Estimates only: a machine-learned model predicted what each named method would give, and no value below is a calculation or measurement. Some random noise has been added.

In this work, the binding energy (positive if they attract) (between neutral defects) for the F–Pt complex (FTe–PtZn) in zinc telluride (F4̄3m, cubic) at the ML-HSE06 level is about 0.8 eV.
With ML-HSE06, the binding energy of the complex (neutral defects, isolated defects minus complex) for Sb on the Ge site complexed with C on the Ge site in rutile GeO2 is 1.3 eV.
The short answer is that the ML-HSE06 pairing energy (positive means attraction) for neutral defects for a platinum substitutional on calcium complexed with a barium substitutional on calcium (PtCa–BaCa) in cubic calcium fluoride is 1.4 eV.
According to ML-HSE06, the binding energy (energy released on pairing) for neutral defects for the (Se_{O} + Cu_{Al}) complex in alpha-aluminium oxide (R3̄c) equals 1.8 eV.
Going by ML-HSE06, the association energy (neutral defects, isolated defects minus complex) for a tin-site vacancy neighboring cadmium replacing tin in cassiterite (tin dioxide) should be 0.0 eV.
The E_b (energy released on pairing) for neutral pair from neutral constituents that ML-HSE06 assigns to In on La's site next to Zr on La's site in hexagonal La2O3 (P-3m1) is about 0.75 eV.
ML-HSE06 | Ag on Hf's site next to interstitial B in HfZrO4 (Pc, an ordered alloy) | complex binding energy for neutral defects (positive if bound) | about 6.2 eV
The ML-HSE06 result for the binding energy of the complex (positive = bound) for neutral pair from neutral constituents of the (As$_\text{N}$–Nb$_\text{i}$) defect complex in sinoite (Si$_2$N$_2$O) is 0.7 eV.
Entry for the calcium–fluorine complex (CaGe–FO) in tetragonal germanium oxide: ML-HSE06 association energy (isolated defects minus complex) for neutral pair from neutral constituents = 3.8 eV.
For the binding energy (positive if they attract) (between neutral defects) of the complex formed by a substitutional lanthanum impurity at the magnesium site and interstitial zinc in MgO, ML-HSE06 yields 1.9 eV.
The binding energy (positive if they attract) (between neutral defects) that ML-HSE06 assigns to a barium–carbon defect pair (BaHf–CO) in monoclinic HfO2 (P21/c) is 2.8 eV.
Based on ML-HSE06, the defect-pair binding energy (all species neutral, positive for attraction) for substitutional Nb on the W site paired with a single W vacancy at nearest-neighbour distance in 1L WSe2 is estimated at about 0.3 eV.
